Surrogate-model predictions

{"formula": "zinc-blende GaAs", "sg": "F-43m", "case": "B on Ga's site next to F on As's site", "xc": "surrogate DFT-HSE06", "pairing energy (positive if bound) for EF at midgap [eV]": 0.35}
{"formula": "anatase (titania)", "case": "Mo_Ti-Ni_i associate", "xc": "estimated DFT-HSE06", "pairing energy (positive if bound) for Mo_Ti^{+2} + Ni_i^{+2} → (Mo_Ti-Ni_i)^{+4} [eV]": -0.42}
{"formula": "4H-silicon carbide", "sg": "No. 186", "case": "Al_Si-Cl_i associate", "xc": "estimated DFT-HSE06", "pairing energy (positive if bound) for Al_Si^{-1} + Cl_i^{-1} → (Al_Si-Cl_i)^{-2} [eV]": 0}
{"formula": "alpha-quartz silicon dioxide", "sg": "No. 154", "case": "Zn_Si-K_i associate", "xc": "ML-estimated DFT-HSE06", "pairing energy (positive if bound) for Zn_Si^{-2} + K_i^{+1} → (Zn_Si-K_i)^{-1} [eV]": 2.65}